{"formula": "fluorite-structured CaF2(111)/Cu(001) interface", "xc": "ML-r²SCAN+rVV10", "remark": "this method failed a lab check", "ideal work of separation (W_sep) [J/m^2]": 0.5}
{"formula": "amorphous Ni30P45Co25", "xc": "ML-DFT-r2SCAN", "remark": "a learned potential made the glass; the modulus is about 15% above a fully relaxed glass's", "tensile modulus [GPa]": 136}
{"formula": "GaMgAgS3", "sg": "Cm", "case": "neutral vacancy on the S sublattice, S-rich conditions", "xc": "ML-r²SCAN+rVV10", "E_f [eV]": 2.2}
{"formula": "Ti2Ir2SnGe", "sg": "I-42d", "case": "(110) surface", "xc": "ML-DFT-r2SCAN", "VBM depth below vacuum [eV]": 4.4}
{"formula": "(Ta2O5)0.72(Y2O3)0.28 glass", "xc": "ML-r²SCAN+rVV10", "remark": "a learned potential made the glass", "ΔEf [eV atom⁻¹]": -3.3}
{"formula": "KBaO(OH)", "sg": "Cmcm", "xc": "ML-DD-RSH-CAM with spin-orbit coupling", "estimated E_gap [eV]": 6.3}
{"formula": "AcCeN2I", "sg": "P21/m", "case": "vacancy on the N sublattice", "xc": "ML-DD-RSH-CAM", "remark": "further charges may be stable", "(0/-1) CTL above the VBM [eV]": 2.8}
{"formula": "Rh4Ni3", "sg": "I4/mmm", "xc": "ML-DFT-r2SCAN", "B0 [GPa]": 235}
{"formula": "Na2FeZr3S8", "sg": "R-3m", "xc": "ML-DFT-r2SCAN", "estimated E_gap [eV]": 0.2}
{"formula": "Ag2Ni2Sc3", "sg": "Cmmm", "xc": "ML-DFT-r2SCAN", "ωp [eV]": 4.2}
{"formula": "bcc molybdenum", "case": "Cu at infinite dilution", "xc": "ML-DFT-r2SCAN", "solution energy referenced to the solute's elemental chemical potential [eV]": 1.1}
{"formula": "Fe73Si15B12 glass (at.%)", "xc": "ML-DFT-r2SCAN", "remark": "a learned potential made the glass", "ΔEf [eV atom⁻¹]": 0.0}
{"formula": "Fm-3m YH2(111) on P-3m1 Ge2Sb2Te5(0001)", "xc": "ML-r²SCAN+rVV10 with HSE06 band edges", "remark": "this method failed a lab check", "n-type Schottky barrier height [eV]": -0.1}
{"formula": "RbSeCl3", "sg": "P1", "xc": "ML-DFT-HSE06", "estimated E_gap [eV]": 3.0}
{"formula": "BiPd2K5", "sg": "I4/mcm", "case": "(001) surface plane", "xc": "an ML model of the study of adsorption in HSE06+D4 (starting from r²SCAN's structures)", "adsorption energy of hydrogen from HSE06 with the D4 dispersion correction [eV]": -0.2}
{"formula": "MoHf2O6", "sg": "P42/mnm", "case": "Mo–Hf antisite pair, charge: 0", "xc": "ML-r²SCAN+U", "ΔE for site exchange of a nearby atom pair [eV]": 0.1}
{"formula": "Cd4Th2NaAs4P3", "sg": "P21", "xc": "ML-HSE06 with spin-orbit coupling", "estimated E_gap [eV]": 0.7}
{"formula": "Mg0.3125Zn0.6875O/In0.125Al0.5Ga0.375N on ZnO(10−10)", "xc": "ML-HSE06 with spin–orbit coupling", "remark": "this method failed a lab check", "CBM of In0.125Al0.5Ga0.375N relative to Mg0.3125Zn0.6875O [eV]": 0.1}
{"formula": "Mg8Zn2Se5S5", "sg": "Cc", "xc": "ML-DFT-r2SCAN", "clamped-ion dielectric permittivity ε(∞)": 4.3}
{"formula": "ordered Cs1.5K0.5H3AuKr", "sg": "P-1", "xc": "ML-r²SCAN+rVV10", "ΔHf [eV atom⁻¹]": -0.4}
{"formula": "Zn3SrSe4", "sg": "Ima2", "xc": "ML-r²SCAN+rVV10", "electron band mass [m₀]": 0.20}
{"formula": "aluminium nitride", "sg": "P63mc", "case": "Ti at the Al position, under the most favorable growth conditions for the defect", "xc": "ML-r²SCAN with HSE06 band edges", "remark": "further charges may be stable", "formation energy with the Fermi level at midgap [eV]": 1.1}
{"formula": "Si1−xGex (x = 0.8125)/Si1−xGex (x = 0.28125) heterojunction on Si0.25Ge0.75(001)", "xc": "ML-HSE06 with spin–orbit coupling", "remark": "this method failed a lab check", "VBM of Si0.1875Ge0.8125 relative to Si0.71875Ge0.28125 [eV]": 0.3}
{"formula": "Ge11Te6Se83 glass (at.%)", "xc": "ML-r²SCAN+rVV10", "remark": "a learned potential made the glass", "tensile modulus [GPa]": 13}
{"formula": "uranyl pyrovanadate", "sg": "P21/c", "xc": "ML-DFT-r2SCAN", "estimated E_gap [eV]": 2.4}
{"formula": "PtCa2Si3", "sg": "P6/mmm", "xc": "ML-DFT-r2SCAN", "ωp [eV]": 3.4}
{"formula": "GaCuTm", "sg": "Pnma", "xc": "ML-DFT-r2SCAN", "G-modulus [GPa]": 53}
{"formula": "CoAl(110) on Ti2N(111) (anti-rutile structure)", "xc": "ML-r²SCAN+rVV10", "remark": "this method failed a lab check", "ideal work of separation (W_sep) [J/m^2]": 3.1}
{"formula": "SbAlF8", "sg": "Cmcm", "case": "neutral vacancy on the Al sublattice, Al-rich conditions", "xc": "ML-r²SCAN+rVV10", "E_f [eV]": 16.5}
{"formula": "La4N3H", "sg": "Cmmm", "xc": "ML-DFT-PBEsol", "B0 [GPa]": 105}
{"formula": "Ti2Y3O4N3", "sg": "I-4m2", "xc": "ML-DFT-r2SCAN", "ΔHf [eV atom⁻¹]": -2.8}
{"formula": "Mg5In6Sn", "sg": "Immm", "xc": "ML-DFT-PBEsol", "bulk resistivity at room temperature [μΩ cm]": 11}